Surrogate-model predictions

| formula | space group | system | theory | remark | result |
|---|---|---|---|---|---|
| bulk 2H-WS2 | - | Cl substituting for S paired with the Li interstitial at nearest-neighbour distance | ML-predicted HSE06 | - | E_B (neutral) 0.07 eV |
| bixbyite In2O3 | Ia-3 | arsenic in place of one oxygen atom paired with a Li_i interstitial | estimated HSE06 | - | neutral-state association energy 1.28 eV |
| Hf0.5Zr0.5O2 in hafnia's polar orthorhombic form, with Hf and Zr in alternate (001) planes | - | Na_Hf-N_i complex | estimated HSE06 | - | binding energy of the complex formed via Na_Hf(-2) + N_i(+2) → Na_Hf–N_i(0) 2.52 eV |
| β-Si3N4 | - | Br_N substitution next to substitutional K on the Si sublattice | estimated HSE06 | - | binding energy (positive if they attract) (between neutral defects) 6.77 eV |
| wurtzite GaN | P63mc | lanthanum atom occupying a gallium site next to interstitial chlorine | ML-HSE06 | shallow levels aren't counted | transition level below conduction band (+1/0) 0.87 eV |
| beta-Ga2O3 | C2/m | sulfur on the oxygen site paired with a chromium interstitial | ML-HSE06 | - | neutral binding energy 0.14 eV |
| 4H-SiC | - | interstitial Be next to interstitial H | ML-estimated HSE06 | - | binding energy of the +3 complex -0.65 eV |
| rhombohedral LaAlO3 | - | Sn_Al-C_i complex | ML-predicted HSE06 | shallow levels aren't counted | ε(+5/+2) − E_V 2.06 eV |
| α-Ge | - | complex of Au occupying one Ge site and substitutional S on the Ge site at nearest-neighbour separation | ML-predicted HSE06 | - | binding energy of the complex formed via Au_Ge(-1) + S_Ge(0) → Au_Ge–S_Ge(-1) 1.5 eV |
| orthorhombic YF3 | - | interstitial As atom in the +3 charge state | estimated HSE06 | - | migration barrier 1.57 eV |
| diamond (C) | - | interstitial Cr atom next to Si on the C sublattice | ML-HSE06 | shallow levels aren't counted | 0/-1 ionization level above the VBM 4.6 eV |
| ZnSe | - | Ru on interstitial sites in the +3 charge state, zinc-blende | ML-predicted HSE06 | - | migration barrier 1.08 eV |
| monoclinic ZrO2 | P21/c | Ga substituting for Zr next to a Se atom occupying an O site | ML-predicted HSE06 | - | binding energy (positive if they attract) (Ga_Zr(-1) + Se_O(+2) → Ga_Zr–Se_O(+1)) 1.79 eV |
| zinc-blende InP | - | first-neighbour pair formed by one C atom in place of a host P atom and Be occupying one In site | ML-predicted HSE06 | - | binding energy for E_F pinned at the valence band's top 0.4 eV |
| silicon | - | Pt occupying one Si site as a nearest neighbour of an interstitial Fe atom | ML-HSE06 | - | binding energy (positive if they attract) (Pt_Si(-1) + Fe_i(0) → Pt_Si–Fe_i(-1)) 0.91 eV |
| rutile SnO2 | - | P at an O site paired with a Cu atom at an interstitial site | estimated HSE06 | - | binding energy (positive if they attract) (P_O(+5) + Cu_i(+2) → P_O–Cu_i(+7)) -2.62 eV |
| cubic BN | - | one Li atom in an interstitial position as a nearest neighbour of the Zr_B substitutional defect | estimated HSE06 | - | fixed-charge binding energy (q = 0) 2.34 eV |
| HfO2 | Pca21 | nearest-neighbour pair of Mg occupying one Hf site and a single W atom replacing Hf | estimated HSE06 | - | binding energy (positive if they attract) (Mg_Hf(-2) + W_Hf(-3) → Mg_Hf–W_Hf(-5)) -0.73 eV |
| θ-Al2O3 | - | Sb_Al substitutional defect as a nearest neighbour of Si occupying one O site | estimated HSE06 | shallow levels aren't counted | 0/-2 thermodynamic level (from VBM) 5.16 eV |
| anatase TiO2 | - | Mo_Ti substitution next to a Co atom at an interstitial site | surrogate HSE06 | - | binding energy (positive if they attract) (Mo_Ti(0) + Co_i(+1) → Mo_Ti–Co_i(+1)) 0.05 eV |
| wurtzite AlN | - | La on Al's site next to Zn on Al's site | surrogate HSE06 | - | fixed-charge binding energy for La_Al(0) + Zn_Al(-1) → La_Al–Zn_Al(-1) 0.09 eV |
| rutile GeO2 | P42/mnm | Br on the O site paired with an extra, interstitial Cu atom | surrogate HSE06 | shallow levels aren't counted | +1/0 transition level relative to the CBM (downward) 0.05 eV |
| SiGe, ordered as zinc blende (the real alloy is random) | - | B-on-Si substitution paired with the P_Ge substitutional defect at nearest-neighbour distance | ML-estimated HSE06 | - | stabilization energy of the pair in B_Si(-1) + P_Ge(+1) → B_Si–P_Ge(0) 0.3 eV |
| MgO | Fm-3m | Cr atom at an interstitial site next to interstitial Fe | ML-estimated HSE06 | - | pair binding energy at total charge 0 0.68 eV |
| InGaZnO4 | P2/m | complex of a Fe_In substitution and a Mn atom occupying a Zn site, an ordered alloy | surrogate HSE06 | - | binding energy (positive if they attract) (Fermi level at mid-gap) 0.1 eV |
| Y3Al5O12 | Ia-3d | In_int^+3, garnet | surrogate HSE06 | - | migration enthalpy 1.09 eV |
| zircon, ZrSiO4 | - | complex of arsenic on the zirconium site and carbon in place of one oxygen atom | ML-estimated HSE06 | shallow levels aren't counted | transition level for +1/0 relative to the VBM 3.32 eV |
| alpha-quartz SiO2 | - | Ca occupying one Si site and Sc substituting for Si side by side | ML-HSE06 | - | binding energy (positive if they attract) (Ca_Si(0) + Sc_Si(-1) → Ca_Si–Sc_Si(-1)) 1.36 eV |
| tetragonal SrTiO3 | I4/mcm | 1NN complex of interstitial Fe with a single Al atom replacing Sr | surrogate HSE06 | shallow levels aren't counted | ε(+2/+1) above the valence band maximum 3.12 eV |
| ZnO | - | Mo in interstitial configuration [0], wurtzite | ML-predicted r2SCAN | - | migration energy 1.21 eV |
| hafnium silicate | I4₁/amd | migration of the vanadium interstitial, zircon-type, charge state +5 | ML-predicted HSE06 | - | migration barrier 0.9 eV |
| fluorite CeO2 | - | complex of carbon substituting for cerium and molybdenum in place of one cerium atom | ML-estimated HSE06 | shallow levels aren't counted | distance of the -2/-3 level below the conduction band 0.24 eV |